Estimated by a model fitted to DFT

{"compound": "Sm (0001) [P63/mmc]/ThCu2P2 (0001) [P-3m1] interface", "method": "ML-estimated r2SCAN+rVV10", "remark": "this method failed a lab check: work of separation", "ideal work of separation (W_sep) [J/m²]": 2.46}